Machine-learning estimates, not calculations

Pm-3m Ni3Si(110) on C2/m TaSb2(10-1) was studied in ML-predicted r2SCAN+rVV10, where its W_sep equals 2.6 J/m². P63/mmc Mg(0001) on P4/nmm CuMnAs(001) was studied in ML-predicted r2SCAN+rVV10, where its W_sep equals 2.4 J/m². ThNi₂(0001) covered by MoC(112̄0) was studied in ML-predicted r2SCAN+rVV10, where its W_sep equals 4.3 J/m². Within ML-predicted r2SCAN+rVV10, Pm-3m Ti3AlC(110) on Cc Cu2GeS3(010) (remark: this method failed a lab check: work of separation) is found to have a W_sep of 3.8 J/m². Within ML-predicted r2SCAN+rVV10, FePt(101) covered by Li(100) is found to have a W_sep of 2.6 J/m². Within ML-predicted r2SCAN+rVV10, Fddd TiSi2(111) on Fm-3m Au(100) is found to have a W_sep of 2.4 J/m². UO₂F₂(0001) covered by Ti₅Si₃(0001) was studied in ML-predicted r2SCAN+rVV10 (remark: this method failed a lab check: work of separation), where its W_sep equals 2.3 J/m². P63/mmc Ti2GaC(0001) on Pm-3m PdCu3(100) was studied in ML-predicted r2SCAN+rVV10, where its W_sep equals 4.7 J/m². Within ML-predicted r2SCAN+rVV10, RuO₂(110) (rutile structure) covered by RuAl(110) (remark: this method has passed no lab check, and failed one on pairs that react) is found to have a W_sep of 3.2 J/m². NbFeSb(110) covered by Ir(100) was studied in ML-predicted r2SCAN+rVV10 (remark: this method failed a lab check: work of separation), where its W_sep equals 4.7 J/m². Within ML-predicted r2SCAN+rVV10, PrOCl(001) covered by LiOH(001) is found to have a W_sep of 0.2 J/m². SrP(101̄0) covered by NbAu₂(101̄0) was studied in ML-predicted r2SCAN+rVV10 (remark: this method failed a lab check: work of separation), where its W_sep equals 2.4 J/m².